Machine-learning estimates, not calculations

Compound; Space group; System; Theory; Remark; Result
wurtzite GaN; -; Sb_Ga-V_N pair; ML-predicted HSE06; shallow levels aren't counted; +1/0 level relative to the VBM 3.15 eV
zinc-blende GaAs; F-43m; Be on Ga's site next to interstitial H; ML-estimated HSE06; shallow levels aren't counted; ε(0/-2) referenced to the valence band edge 1.34 eV
polar orthorhombic HfO2; -; C-on-O substitution directly beside interstitial Be; ML-predicted HSE06; shallow levels aren't counted; +6/+2 charge-state transition energy above the VBM 2.46 eV
3C-SiC; -; tin substituting for carbon paired with interstitial nitrogen; estimated HSE06; shallow levels aren't counted; energy of the +1/0 transition above the valence band top 1.43 eV
silicon; -; C on the Si sublattice paired with Ag occupying one Si site at nearest-neighbour distance; estimated HSE06; shallow levels aren't counted; 0/-1 level relative to the VBM 0.65 eV
HfZrO4; Pc; 1NN complex of a single N atom replacing O with the N_i defect, an ordered alloy; surrogate HSE06; shallow levels aren't counted; transition level above valence band (+1/0) 2.46 eV
cubic BN; -; nearest-neighbour pair of S at a site normally held by N and Nb substituting for B; ML-predicted HSE06; shallow levels aren't counted; transition level above valence band (0/-1) 4.76 eV
rutile GeO2; -; vacant oxygen site paired with an extra, interstitial iron atom; ML-predicted HSE06; shallow levels aren't counted; transition level above valence band (+2/+1) 2.27 eV